At the ML-HSE06 with spin–orbit coupling level, the AlAsSb (Sb fraction 0.8125)–InAlSb (In fraction 0.4375) heterointerface on Al0.125Ga0.875Sb(001) (remark: this method failed a lab check) shows a barrier height for holes going from AlAs0.1875Sb0.8125 to In0.4375Al0.5625Sb of -0.40 eV. At the ML-HSE06 with spin–orbit coupling level, the Ge–MgSeTe (Te fraction 0.125) heterointerface on In0.482Al0.518As(110) (remark: this method failed a lab check) shows a barrier height for holes going from Ge to MgSe0.875Te0.125 of 2.06 eV. According to ML-HSE06 with spin–orbit coupling, the InAsP (P fraction 0.625)–InGaSb (In fraction 0.5625) heterointerface on InAs0.625P0.375(001) (remark: this method failed a lab check) has a barrier height for holes going from InAs0.375P0.625 to In0.5625Ga0.4375Sb of -1.10 eV. At the ML-HSE06 with spin–orbit coupling level, the InGaAs (In fraction 0.5625)–Hg0.375Zn0.625S0.25Se0.75 heterointerface on InAs(110) (remark: this method failed a lab check) shows a barrier height for holes going from In0.5625Ga0.4375As to Hg0.375Zn0.625S0.25Se0.75 of 0.53 eV. According to ML-HSE06 with spin–orbit coupling, GaP/In0.3125Al0.6875As0.125P0.875 on GaP(001) (remark: this method failed a lab check) has a barrier height for holes going from GaP to In0.3125Al0.6875As0.125P0.875 of 0.12 eV. At the ML-HSE06 with spin–orbit coupling level, AlAs/GaP on InP(110) (remark: this method failed a lab check) shows a barrier height for holes going from AlAs to GaP of -0.30 eV. At the ML-HSE06 with spin–orbit coupling level, the HgCdS (Hg fraction 0.4375)–In0.25Al0.6875Ga0.0625As heterointerface on InP(001) (remark: this method failed a lab check) shows a barrier height for holes going from Hg0.4375Cd0.5625S to In0.25Al0.6875Ga0.0625As of -0.72 eV. At the ML-HSE06 with spin–orbit coupling level, the InAs–In0.25Al0.75As0.5Sb0.5 heterointerface on GaSb(110) (remark: this method failed a lab check) shows a barrier height for holes going from InAs to In0.25Al0.75As0.5Sb0.5 of -0.10 eV. According to ML-HSE06 with spin–orbit coupling, the In0.9375Ga0.0625As0.5P0.5–Al0.375Ga0.625As0.5625Sb0.4375 heterointerface on InP(001) (remark: this method failed a lab check) has a barrier height for holes going from In0.9375Ga0.0625As0.5P0.5 to Al0.375Ga0.625As0.5625Sb0.4375 of -0.34 eV. At the ML-HSE06 with spin–orbit coupling level, the InGaAs (In fraction 0.9375)–AlAsSb (Sb fraction 0.5) heterointerface on GaAs(001) (remark: this method failed a lab check) shows a barrier height for holes going from In0.9375Ga0.0625As to AlAs0.5Sb0.5 of 0.10 eV. According to ML-HSE06 with spin–orbit coupling, In0.125Ga0.875P/In0.875Ga0.125P on In0.25Ga0.75P(001) (remark: this method failed a lab check) has a barrier height for holes going from In0.125Ga0.875P to In0.875Ga0.125P of -0.20 eV. At the ML-HSE06 with spin–orbit coupling level, the In0.375Ga0.625As0.875Sb0.125–In0.375Al0.25Ga0.375As0.125P0.875 heterointerface on Ge(110) (remark: this method failed a lab check) shows a barrier height for holes going from In0.375Ga0.625As0.875Sb0.125 to In0.375Al0.25Ga0.375As0.125P0.875 of 0.93 eV. According to ML-HSE06 with spin–orbit coupling, the In0.625Ga0.375As0.9375P0.0625–AlSb heterointerface on In0.625Al0.375As(110) (remark: this method failed a lab check) has a barrier height for holes going from In0.625Ga0.375As0.9375P0.0625 to AlSb of -0.45 eV. According to ML-HSE06 with spin–orbit coupling, In0.5625Ga0.4375As0.8125P0.1875/HgS on InP(001) (remark: this method failed a lab check) has a barrier height for holes going from In0.5625Ga0.4375As0.8125P0.1875 to HgS of 0.48 eV. According to ML-HSE06 with spin–orbit coupling, AlP0.75Sb0.25/In0.375Ga0.625As on GaSb(001) (remark: this method failed a lab check) has a barrier height for holes going from AlP0.75Sb0.25 to In0.375Ga0.625As of -0.23 eV. At the ML-HSE06 with spin–orbit coupling level, the In0.125Al0.6875Ga0.1875N–InAlN (In fraction 0.1875) heterointerface on GaN(0001) (remark: this method failed a lab check) shows a barrier height for holes going from In0.125Al0.6875Ga0.1875N to In0.1875Al0.8125N of -0.04 eV. At the ML-HSE06 with spin–orbit coupling level, the MgSTe (Te fraction 0.0625)–In0.0625Al0.8125Ga0.125As heterointerface on GaAs(110) (remark: this method failed a lab check) shows a barrier height for holes going from MgS0.9375Te0.0625 to In0.0625Al0.8125Ga0.125As of -1.63 eV. At the ML-HSE06 with spin–orbit coupling level, the ZnCdTe (Zn fraction 0.125)–Hg0.375Cd0.625Se0.5625Te0.4375 heterointerface on Cd0.5Mg0.5Te(001) (remark: this method failed a lab check) shows a barrier height for holes going from Zn0.125Cd0.875Te to Hg0.375Cd0.625Se0.5625Te0.4375 of 0.00 eV. At the ML-HSE06 with spin–orbit coupling level, the MgSSe (Se fraction 0.0625)–Al0.875Ga0.125P0.625Sb0.375 heterointerface on InP(110) (remark: this method failed a lab check) shows a barrier height for holes going from MgS0.9375Se0.0625 to Al0.875Ga0.125P0.625Sb0.375 of -2.22 eV. According to ML-HSE06 with spin–orbit coupling, the MgTe–MgSeTe (Te fraction 0.9375) heterointerface on InP0.25Sb0.75(001) (remark: this method failed a lab check) has a barrier height for holes going from MgTe to MgSe0.0625Te0.9375 of -0.02 eV. According to ML-HSE06 with spin–orbit coupling, MgS0.375Se0.625/Hg0.625Zn0.375Se on ZnTe(110) (remark: this method failed a lab check) has a barrier height for holes going from MgS0.375Se0.625 to Hg0.625Zn0.375Se of -1.14 eV. According to ML-HSE06 with spin–orbit coupling, the In0.0625Al0.9375As0.75Sb0.25–InGaAs (In fraction 0.6875) heterointerface on Zn0.375Cd0.625Se(001) (remark: this method failed a lab check) has a barrier height for holes going from In0.0625Al0.9375As0.75Sb0.25 to In0.6875Ga0.3125As of -0.16 eV. According to ML-HSE06 with spin–orbit coupling, the In0.25Al0.0625Ga0.6875As–AlGaAs (Al fraction 0.25) heterointerface on GaAs(001) (remark: this method failed a lab check) has a barrier height for holes going from In0.25Al0.0625Ga0.6875As to Al0.25Ga0.75As of 0.21 eV. At the ML-HSE06 with spin–orbit coupling level, the GaAsSb (Sb fraction 0.875)–In0.1875Ga0.8125As0.125Sb0.875 heterointerface on InAs(001) (remark: this method failed a lab check) shows a barrier height for holes going from GaAs0.125Sb0.875 to In0.1875Ga0.8125As0.125Sb0.875 of -0.03 eV. According to ML-HSE06 with spin–orbit coupling, Mg0.125Zn0.875O/Al0.625Ga0.375N on GaN(0001) (remark: this method failed a lab check) has a barrier height for holes going from Mg0.125Zn0.875O to Al0.625Ga0.375N of 0.38 eV. According to ML-HSE06 with spin–orbit coupling, the AlGaN (Al fraction 0.625)–In0.0625Al0.5Ga0.4375N heterointerface on Al0.1875Ga0.8125N(10−10) (remark: this method failed a lab check) has a barrier height for holes going from Al0.625Ga0.375N to In0.0625Al0.5Ga0.4375N of -0.14 eV. According to ML-HSE06 with spin–orbit coupling, the AlAs–AlAsSb (Sb fraction 0.5) heterointerface on InP(110) (remark: this method failed a lab check) has a barrier height for holes going from AlAs to AlAs0.5Sb0.5 of -0.41 eV. At the ML-HSE06 with spin–orbit coupling level, the AlAsP (P fraction 0.125)–ZnSSe (Se fraction 0.8125) heterointerface on GaAs(001) (remark: this method failed a lab check) shows a barrier height for holes going from AlAs0.875P0.125 to ZnS0.1875Se0.8125 of 0.47 eV. At the ML-HSE06 with spin–orbit coupling level, the GaPSb (Sb fraction 0.5)–InGaAs (In fraction 0.5625) heterointerface on GaAs(110) (remark: this method failed a lab check) shows a barrier height for holes going from GaP0.5Sb0.5 to In0.5625Ga0.4375As of 0.12 eV. According to ML-HSE06 with spin–orbit coupling, the Zn0.6875Mg0.3125S0.625Te0.375–AlAsSb (Sb fraction 0.0625) heterointerface on GaAs(001) (remark: this method failed a lab check) has a barrier height for holes going from Zn0.6875Mg0.3125S0.625Te0.375 to AlAs0.9375Sb0.0625 of -0.28 eV. According to ML-HSE06 with spin–orbit coupling, GaAs0.625Sb0.375/InAs0.1875P0.8125 on InP(110) (remark: this method failed a lab check) has a barrier height for holes going from GaAs0.625Sb0.375 to InAs0.1875P0.8125 of 0.66 eV. At the ML-HSE06 with spin–orbit coupling level, InAs0.0625P0.9375/Al0.75Ga0.25Sb on GaSb(001) (remark: this method failed a lab check) shows a barrier height for holes going from InAs0.0625P0.9375 to Al0.75Ga0.25Sb of -0.52 eV.